amorphous SiO2/HfO2 with a mixed-oxide dipole layer (75% Ta, 25% Po) by ML-r2SCAN (remark: a learned potential made the glass; this method failed a lab check; the HfO2 is largely crystalline) -> threshold voltage shift ΔV_th -0.675 V
amorphous SiO2/HfO2 with an oxide layer of Ce by ML-r2SCAN (remark: a learned potential made the glass; this method failed a lab check; the HfO2 is largely crystalline) -> threshold voltage shift ΔV_th -0.486 V
amorphous SiO2/HfO2 with a mixed-oxide dipole layer (75% V, 25% B) by ML-r2SCAN (remark: a learned potential made the glass; this method failed a lab check; the HfO2 is largely crystalline) -> threshold voltage shift ΔV_th -0.206 V
amorphous SiO2/HfO2 with a mixed-oxide dipole layer (75% Dy, 25% Ge) by ML-r2SCAN (remark: a learned potential made the glass; this method failed a lab check; the HfO2 is largely crystalline) -> threshold voltage shift ΔV_th -0.312 V
a-SiO2/a-HfO2 (oxide layer: 50% Ge + 50% Rb, 3.6×10¹⁴ cations/cm²) by ML-r2SCAN (remark: a learned potential made the glass; this method failed a lab check; the HfO2 is largely crystalline) -> threshold voltage shift ΔV_th -1.088 V
amorphous SiO2/HfO2 with a mixed-oxide dipole layer (50% Nb, 50% W) by ML-r2SCAN (remark: a learned potential made the glass; this method failed a lab check; the HfO2 is largely crystalline) -> threshold voltage shift ΔV_th -0.215 V
amorphous SiO2/HfO2 with an oxide layer of 75% W and 25% Zr by ML-r2SCAN (remark: a learned potential made the glass; this method failed a lab check; the HfO2 is largely crystalline) -> threshold voltage shift ΔV_th -0.177 V
amorphous SiO2/HfO2 with an oxide layer of 75% Zr and 25% Ca by ML-r2SCAN (remark: a learned potential made the glass; this method failed a lab check; the HfO2 is largely crystalline) -> threshold voltage shift ΔV_th -0.299 V
amorphous SiO2/HfO2 with a mixed-oxide dipole layer (75% Ba, 25% Hg) by ML-r2SCAN (remark: a learned potential made the glass; this method failed a lab check; the HfO2 is largely crystalline) -> threshold voltage shift ΔV_th -1.318 V
a-SiO2/BiO_x/a-HfO2 (3.6×10¹⁴ Bi atoms/cm² in the interlayer) by ML-r2SCAN (remark: a learned potential made the glass; this method failed a lab check; the HfO2 is largely crystalline) -> threshold voltage shift ΔV_th -0.719 V
a-SiO2/a-HfO2 (oxide layer: 50% Nb + 50% Zr, 10.9×10¹⁴ cations/cm²) by ML-r2SCAN (remark: a learned potential made the glass; this method failed a lab check; the HfO2 is largely crystalline) -> threshold voltage shift ΔV_th -0.114 V
amorphous SiO2/HfO2 with a mixed-oxide dipole layer (75% Nd, 25% Cs) by ML-r2SCAN (remark: a learned potential made the glass; this method failed a lab check; the HfO2 is largely crystalline) -> threshold voltage shift ΔV_th -0.897 V
amorphous SiO2/HfO2 with a mixed-oxide dipole layer (50% Ga, 50% Lu) by ML-r2SCAN (remark: a learned potential made the glass; this method failed a lab check; the HfO2 is largely crystalline) -> threshold voltage shift ΔV_th -0.078 V
amorphous SiO2/HfO2 with a mixed-oxide dipole layer (75% Ga, 25% Po) by ML-r2SCAN (remark: a learned potential made the glass; this method failed a lab check; the HfO2 is largely crystalline) -> threshold voltage shift ΔV_th -0.291 V
amorphous SiO2/HfO2 with an oxide layer of 75% V and 25% W by ML-r2SCAN (remark: a learned potential made the glass; this method failed a lab check; the HfO2 is largely crystalline) -> threshold voltage shift ΔV_th -0.221 V
amorphous SiO2/HfO2 with a mixed-oxide dipole layer (75% Be, 25% Rb) by ML-r2SCAN (remark: a learned potential made the glass; this method failed a lab check; the HfO2 is largely crystalline) -> threshold voltage shift ΔV_th -0.564 V